Machine-learning estimates, not calculations

| formula | method | remark | work of separation [J/m²] |
|---|---|---|---|
| film of Au(100) on HoRh(110) | surrogate r2SCAN+rVV10 | - | 2.98 |
| film of Sb(0001) on GaSb(110) | surrogate r2SCAN+rVV10 | this method failed a lab check: work of separation | 0.23 |
| film of ThTe(110) on Nb3S4(10-10) | surrogate r2SCAN+rVV10 | - | 1.66 |
| film of IrO2(100) on Mo(100) | surrogate r2SCAN+rVV10 | - | 4.94 |
| Fm-3m LaTe(100) on I41md NbP(001) | surrogate r2SCAN+rVV10 | - | 2.29 |
| Fm-3m TiN(100) on Fm-3m Th(111) | surrogate r2SCAN+rVV10 | - | 2.16 |
| film of V2AlC(0001) on ZrTe(11-20) | surrogate r2SCAN+rVV10 | - | 2.91 |
| film of ZrPtGe(101) on Ag3AsS3(11-20) | surrogate r2SCAN+rVV10 | this method failed a lab check: work of separation | 1.74 |
| film of TiIr3(100) on Ti3Ge(110) | surrogate r2SCAN+rVV10 | - | 4.96 |
| film of WS2(0001) on RbSmSe2(0001) | surrogate r2SCAN+rVV10 | - | 0.28 |
| film of Na2O(111) on BaO2H2(001) | surrogate r2SCAN+rVV10 | - | 0.81 |
| film of KHoS2(10-14) on BaMgF4(010) | surrogate r2SCAN+rVV10 | - | 0.73 |